Estimates, from a fitted model

Columns: ML-estimated thermal conductivity [W/(cm K)]; ML-estimated melting point [K]
GaCa3As3, 0.018 1553
SnP4O7, 0.026 673
BiNaTeO, 0.010 997
Ga1.82Cu0.18Se2.85, 0.022 1271
MgLa0.12Y1.88Se4, 0.021 1726
CdLiAs, 0.044 1211
RhVS4 [P4_2/mnm, no. 136], 0.077 1253
YAgS2, 0.012 1456
ZnLi9SiAs5, 0.026 1279
AsO0.19F0.81DyP2, 0.022 1325
Sc1.19Fe0.81Si2O7, 0.059 1749
CoS1.6Se0.4, 0.070 1275
Cd0.02Zn0.98Te, 0.08 1479
NiTaGe, 0.09 1799
Rb3CrHg6I3Br15, 0.0029 611
VAg3Se4, 0.0075 943
Pb8CdRb5, 0.0049 720
InCu3Si, 0.45 942
YSbSe2O [P4/nmm, no. 129], 0.017 1324
Cu3NbS3.5Se0.5 [P-43m, no. 215], 0.029 1375
AgTiS2 [Pm, no. 6], 0.009 1367
Ni0.6K0.4CoSb [F-43m, no. 216], 0.09 1189
ErP2Pt2, 0.17 1748
BeNaP, 0.15 1438
EuRuSe2O, 0.022 1439
GdH5Te2O8, 0.010 791
Sc0.63Yb1.37Si2O7, 0.040 2143
CdI, 0.0074 691
Ni10ZnN3, 0.20 1283
LaRbC2S6, 0.010 951
GaP0.99Bi0.01, 0.50 1612
PtTa2S6, 0.15 1594